Approximate values: calculated results with some random noise added.

Checked the approximate r2SCAN upper bound on the migration barrier (in all three dimensions) for oxygen-vacancy-assisted migration of oxygen-site carbon in α-quartz silicon(IV) oxide (q=-2) (remark: The r2SCAN search in the smaller supercell gave a path whose top lies 0.4 eV above this path's highest saddle in that same cell; In r2SCAN a form with the empty site further from the guest, or the host further rearranged, lies up to 0.8 eV below the lowest compact form; The r2SCAN search in 72 sites also met a path whose top is at only about 4.2 eV; The lowest form's or the saddle's largest moves, in the smaller cell and then in HSE06, add up to over 0.8 Å, so HSE06's value is less sure) and got about 4.45 eV.
Next is the Si_Hf–H_i complex in ferroelectric orthorhombic hafnium(IV) oxide, where approximate HSE06 puts the binding energy (positive if they attract) (Fermi level at the conduction band's bottom) at -0.9 eV.
Evaluating the lowest energy found relative to the nearest pair (charge -1, 4.45 Å apart) for the F_O–Mg_Hf complex in hafnium zirconate (No. 7, ordered alloy phase) with approximate r2SCAN gives 0.55 eV.
[approximate r2SCAN] The segregation energy (from the interior of Si) for Se in place of Ge or Si at the interface of Ge on Si(001) (0.84×10¹⁴ per cm²) is about 0.0 eV.
Turning to In0.3125Al0.4375Ga0.25As0.1875P0.8125/AlAs0.875P0.125 on GaAs(001), the approximate HSE06+SOC electron barrier from the first layer into the second amounts to -0.2 eV.
Approximate HSE06 puts the top of the highest hop in which the guest moves for zinc-vacancy-assisted migration of zinc-site nickel in zinc-blende ZnS (q=-2, unpaired electrons: 2) at about 1.02 eV.
Within the approximate r2SCAN approximation, the upper bound on the migration barrier (in all three dimensions) for Ta migration by the interstitial mechanism in MoS2 (P63/mmc, bulk 2H, charge 0, unpaired electrons: 5) (remark: In r2SCAN a form with the displaced host atom further from the guest, or the host further rearranged, lies up to 0.6 eV below the lowest compact form; If the spin changes on the way, to 1 unpaired electrons, the barrier in r2SCAN could be as low as 1.76 eV; If the spin changes on the way, to 3 unpaired electrons, the barrier in r2SCAN could be as low as 1.78 eV) takes the value about 3.46 eV.
The approximate HSE06 functional places the binding energy (positive if they attract) (between neutral defects) for the Fe_Ga–Hf_Ga complex in monoclinic gallium sesquioxide at about 1.28 eV.
Q: What is the approximate r2SCAN+rVV10 with HSE06 band edges electron barrier from the lower sheet into the upper for the 2D heterostructure TiNBr/SnSe2? A: about -0.44 eV.
The approximate HSE06 result for the segregation energy (from the interior of In0.25Ga0.75As) of Cu_i at the In0.25Ga0.75As/GaAs(001) heterointerface (at a coverage of 1.56 × 10¹⁴ atoms cm⁻²) is about 0.1 eV.
Next is the F_O–Mg_Al complex in theta-aluminum(III) oxide (No. 12), where approximate HSE06 puts the metastable transition level below conduction band (-1/-2) at 0.51 eV.
